Learned estimates of DFT results

Formula, Symmetry, Functional, Remark, Highest phonon wavenumber at q = 0 (without LO–TO splitting) [cm^-1]
Ca3Co2Ge3O12, Ia-3d, ML-r2SCAN+U, without LO-TO splitting, 819